Machine-learning estimates, not calculations

According to ML-estimated r²SCAN+rVV10, the AlSb(100)/CaS(100) interface has a work per unit area to separate the interface into two free surfaces of 0.54 J/m^2. At the ML-estimated r²SCAN+rVV10 level, the Ni$_3$Sn$_4$(20-1)/LaOF(101) interface (remark: this method failed a lab check: work of separation) shows a work per unit area to separate the interface into two free surfaces of 0.7 J/m^2. According to ML-estimated r²SCAN+rVV10, the NbIr(100)/LaCuO$_3$(01-12) interface has a work per unit area to separate the interface into two free surfaces of 6.77 J/m^2. According to ML-estimated r²SCAN+rVV10, the TaTe$_4$(110)/GaP(110) interface (remark: this method failed a lab check: work of separation) has a work per unit area to separate the interface into two free surfaces of 0.54 J/m^2. According to ML-estimated r²SCAN+rVV10, BaCl₂(100) [Pnma]/BaNiO₃(112̄0) [P6₃/mmc] has a work per unit area to separate the interface into two free surfaces of 1.05 J/m^2. At the ML-estimated r²SCAN+rVV10 level, the NiSb$_2$(101)/Ta$_3$B$_2$(100) interface shows a work per unit area to separate the interface into two free surfaces of 3.24 J/m^2. According to ML-estimated r²SCAN+rVV10, Fm-3m Rh2P(111) on Cmcm Hf3AlN(001) has a work per unit area to separate the interface into two free surfaces of 3.51 J/m^2. At the ML-estimated r²SCAN+rVV10 level, the Ag(111)/SnSe(100) [Pnma] interface (remark: this method failed a lab check: work of separation) shows a work per unit area to separate the interface into two free surfaces of 0.87 J/m^2.